Estimates from a network trained on simulations.

Calculations on a (001)-oriented surface of Mg4P2O (space group Cmce, no. 64) with ML-DFT-r2SCAN yield an ionization potential of 4.35 eV.
With ML-DFT-r2SCAN, we obtain for the (100) surface of Mg3V2O8 (space group P4332) an ionization potential of 7.20 eV.
With ML-DFT-r2SCAN, we obtain for a (100)-oriented surface of Ti2Pb2SrS7 (space group Cmc2_1, no. 36) an ionization potential of 5.48 eV.
Calculations on a (01-18)-oriented surface of NiBa2SeO6 (space group R-3m, no. 166) with ML-r2SCAN+rVV10 yield an ionization potential of 4.88 eV.